# Output of a DFT surrogate for known or invented materials

[ML-r2SCAN meta-GGA] cubic AlAsTe [P213], V_As^0, As-rich conditions: energy of formation = 1.56 eV
[ML-r2SCAN meta-GGA] tetragonal LaSrGeN [P4/nmm]: unscreened plasma frequency = 2.70 eV
[ML-HSE06 + spin-orbit coupling] In0.25Ga0.75As0.4375P0.5625/GaAs0.875P0.125 on AlAs(001) (remark: this method failed a lab check): valence band offset ΔEv (positive if lower in GaAs0.875P0.125) = -0.18 eV
[ML-r2SCAN with HSE06 band edges] orthorhombic C4H7AsO2S2 [Fdd2], H_As, defect formation energy minimized over growth conditions (remark: further charges may be stable): defect formation energy E^f for a mid-gap Fermi level = 1.02 eV
[ML-r2SCAN meta-GGA] largely disordered HfPb on amorphous ZrO2 (remark: a learned potential made the glass): unrelaxed Wad = 2.46 J m-2
[ML-r2SCAN+rVV10] Zr3GeO8(001) with a Zr5Al3C(10-10) overlayer (remark: this method failed a lab check): separation work = 2.35 J m-2
[ML-r2SCAN+rVV10 with HSE06 band edges] film of ZnO(11-20) on MgSe(100): valence band offset ΔEv (positive if lower in MgSe) = -1.60 eV
[ML-r2SCAN+rVV10] amorphous lead yttrium zinc lanthanum oxynitride (Pb0.37Y0.33Zn0.17La0.13O0.492N0.492) (remark: a learned potential made the glass): E_form = -1.78 eV/atom
[ML-r2SCAN+U] alpha-Ti(HAsO4)2·H2O (remark: without LO-TO splitting): highest phonon wavenumber at q = 0 (without LO–TO splitting) = 3513 cm-1
[ML-revTPSS] cubic IrCo2Ge [Fm-3m]: E_form = -0.06 eV/atom
[ML-r2SCAN with hybrid band edges] MoS2 monolayer–Ba2Ga2O5 interface (remark: a learned potential made the glass; this method failed a lab check): electron injection barrier = 2.82 eV
[ML-r2SCAN+rVV10] Rh(001)/Co-terminated FeSi-type CoSi(111) interface (remark: this method failed a lab check): ideal work of separation (W_sep) = 4.65 J m-2
[ML-r2SCAN meta-GGA] Sr3SnS4 [R-3m]: r2SCAN electronic dielectric constant = 5.83
[ML-r2SCAN meta-GGA] BaAlSb [P-6m2], (0001) surface: surface energy σ = 0.73 J m-2
[ML-r2SCAN with HSE06 band edges] tetragonal CdBeSr2BaO5 [I41/a], O_Sr, defect formation energy minimized over growth conditions (remark: further charges may be stable): defect formation energy E^f for a mid-gap Fermi level = 2.36 eV
[ML-GW (G0W0@r2SCAN)] triclinic V4MgO10 [P1]: estimated band gap = 1.37 eV